Approximate values from a learned model for known or invented materials (not calculations).

compound  symmetry  theory  remark  result
Al4Ga3Fe6Ni2Pd9(010) slab  Imm2  ML-DFT-r2SCAN  -  WF 4.65 eV
C2/m TaAs2(10-1) on C2221 Y3TaO7(110)  -  ML-r²SCAN+rVV10  this method failed a lab check  work per unit area to separate the interface into two free surfaces 1.05 J m-2